Estimates, from a fitted model

# ML-estimated hardness [GPa]; ML-estimated melting point T_m [K]; ML-estimated thermal expansion coefficient α [10⁻⁶/K]; ML-estimated modulus of compression [GPa]
Sc2SiC (P6_3/mmc, #194), 7.4 2000 9.8 120
SmGaGe4, 3.50 920 14.5 72
Al9.6Co20Cu10Fe20.4Ni40 (Fm-3m, #225), 2.34 1400 12.5 160
Ca0.931Mg1.7518Bi0.3091Al0.008, 2.25 1000 21.3 34
MnDyCuS3, 2.51 1400 10.9 68
Ag6Mo2Se5S2, 1.55 950 13.9 28
Ho2Cu18Pt27, 4.66 1600 10.3 210
ordered Ca0.5Sr2.5O4, 5.1 1800 13.9 90
VH4ClO4, 1.22 500 24.7 22
Cd4PbTe3, 0.93 920 15.8 37
Pt0.9Rh0.1, 0.92 1900 9.1 270
Ga11W, 3.00 680 18.4 75
Y0.85Tb0.15H1.88, 3.79 1500 14.0 80
La6Sc6B3Pd23Rh3, 4.89 1500 12.9 130
NbTc, 5.1 2600 5.9 240
Ti0.89Nb0.11C, 31.0 3100 8.1 250